Machine-learning estimates (not simulated directly)

ML-r2SCAN with HSE06 band edges run on cubic SiC (space group F-43m), Sn_Si center (remark: further charges may be stable) finished: (−1/0) acceptor level above the valence band = 3.0 eV
ML-r2SCAN with HSE06 band edges run on In3AlN4 (space group Cm), Mg on Al's site (remark: further charges may be stable) finished: (−1/0) acceptor level above the valence band = 0.1 eV